- LaMg6Sn6 (Immm): ML-r2SCAN bare plasma frequency ωpl 3.98 eV
- Mn2Sr2Ge2N (C2/m): ML-r2SCAN incompressibility 58 GPa
- a-SiO2/a-HfO2 (oxide layer: 75% Te + 25% Sn): ML-r2SCAN (remark: a learned potential made the glass; this method failed a lab check; the HfO2 is largely crystalline) gate threshold voltage shift -0.653 V
- SnY4Se4 (C2/m), (101) surface: ML-r2SCAN E_surf 0.52 J/m^2